Sc3SiO2 [C2/c], neutral O vacancy, O-rich by ML-DFT (r2SCAN) → formation energy 6.3 eV
Re3Bi2O12 [I4/mmm], (116) face by ML-r²SCAN+U → specific surface energy 0.5 J/m^2
NiBa2Te4O10F2 [P-1] by ML-hybrid DFT (HSE06) → high-frequency relative permittivity 3.5
amorphous Zr81Mo19 oxide by ML-DFT (r2SCAN) (remark: a learned potential made the glass) → static relative permittivity 22
InMn8BF22 [C2] by ML-r²SCAN+U → heat of formation -2.9 eV/atom
monolayer TiS3 supported on TiS2 by ML-r²SCAN+rVV10 with HSE06 band edges (remark: this method failed a lab check) → n-type SBH 0.9 eV
SrPdSe [I4/mmm] by ML-DFT (r2SCAN) → predicted VBM–CBM gap 0.0 eV
CdMoW8 [C2/m], (010) face by ML-DFT (r2SCAN) → WF 4.7 eV
NiSrS2 [R-3m] by ML-r²SCAN+U → heat of formation -1.3 eV/atom
AgCsS [P4/nmm], (001) face, from the bulk band edges by ML-hybrid DFT (HSE06) → VBM depth below vacuum 2.3 eV
Y0.37Hf0.34Al0.29O1.501N0.113 glass by ML-DFT (r2SCAN) (remark: a learned potential made the glass) → static relative permittivity 17
C21H19Ge [P1] by ML-r²SCAN+rVV10 → effective mass of holes 8 m_e